We used a machine-learned model to estimate what the named method would give for every value below; these are not calculations or measurements. Some random noise has been added.

We consider the Na_Si–Al_Ge complex in zincblende SiGe (an ordered alloy), for which the ML-DFT-HSE06 E_bind (neutral defects, energy released on pairing) is about 1.0 eV.
For a system consisting of interstitial H next to interstitial S in diamond-cubic Ge (Fd-3m), the ML-DFT-HSE06 Eb (positive if bound) for neutral defects is 0.6 eV.
Method: ML-DFT-HSE06; property: E_bind (energy cost of separating the pair) for neutral defects; structure: Li on Ge's site next to interstitial Cr in zinc-blende SiGe (F-43m, an ordered alloy); value: 2.4 eV.
For the association energy (isolated defects minus complex) for neutral pair from neutral constituents of Mg on Si's site next to vanadium on Ge's site in zinc-blende SiGe (F-43m, an ordered alloy), ML-DFT-HSE06 yields 1.8 eV.
For a Cl–Zr defect pair (Cl_Si–Zr_i) in diamond cubic Si (Fd-3m, #227), the binding energy (positive if they attract) (between neutral defects) expected from ML-DFT-HSE06 is 2.66 eV.
For a system consisting of an interstitial vanadium atom neighboring a P-on-Si substitution in zinc-blende Si0.5Ge0.5 (an ordered alloy), the ML-DFT-HSE06 binding energy (positive if they attract) (between neutral defects) is 0.85 eV.
